Values estimated by a neural network for real and hypothetical materials:

Calculations on C3H10BiI3N (P63/mmc) with ML-r²SCAN+rVV10 yield an electron effective mass of 0.68 m_e.
Calculations on trigonal ordered CaTe₀.₅Se₀.₅ (#156) with ML-r²SCAN+rVV10 yield an electron effective mass of 0.56 m_e.
With ML-r²SCAN+rVV10, we obtain for monoclinic SbOF (#4) an electron effective mass of 1.11 m_e.
Calculations on triclinic C₆H₅NPt₅Se (#2) with ML-r²SCAN+rVV10 yield an electron effective mass of 0.94 m_e.
With ML-r2SCAN, we obtain for CsSb(NO3)F3 (Pbca) an electron effective mass of 9.6 m_e.
Calculations on rhombohedral SrBaH₄S₄ (#148) with ML-r²SCAN+rVV10 yield an electron effective mass of 0.93 m_e.
Calculations on triclinic MgZrI₆O₁₈ (#2) with ML-r2SCAN yield an electron effective mass of 1.70 m_e.
Calculations on orthorhombic LaSCl (#62) with ML-r²SCAN+rVV10 yield an electron effective mass of 0.83 m_e.